# Predictions of a model fitted to DFT for known or invented materials (not calculations)

We ran ML-HSE06 on ZnCr2(SeO3)4 (Pc) and found that its electronic permittivity is 3.59.
We ran ML-r2SCAN on ScAsS3 (R-3, rhombohedral) and found that its electronic permittivity is 7.61.
We ran ML-HSE06 on Gd3ONSe2 (C2/m, monoclinic) and found that its electronic permittivity is 5.84.
When iodyl fluoride (IO2F) (P21/c, monoclinic) is calculated with ML-HSE06, on the structure from r2SCAN, the electronic permittivity in HSE06 is 3.45.
When MgV3O(PO4)3 (C2/c, monoclinic) is calculated with ML-r2SCAN+U, the electronic permittivity is 3.54.
We ran ML-r2SCAN on Ag2MnSiS4 (Pmn21, orthorhombic) and found that its electronic permittivity is 5.85.
We ran ML-r2SCANh on Ba3Nd2O6 (R3m, rhombohedral) and found that its electronic permittivity is 3.81.
When LiCdIn3AsS7 (P-1) is calculated with ML-HSE06, the electronic permittivity is 6.99.
When Li3Np5Tl3Ag4S15 (P-1, triclinic) is calculated with ML-HSE06, the electronic permittivity is 7.36.
We ran ML-r2SCAN on Cs2NiTeS2 (P21/m, monoclinic) and found that its electronic permittivity by r2SCAN is 6.13.
When Si6Ge2BiAsP2 (P21, monoclinic) is calculated with ML-r2SCAN, the electronic permittivity by r2SCAN is 13.0.
We ran ML-HSE06 on BaTeS3 (Pnma) and found that its electronic permittivity is 5.62.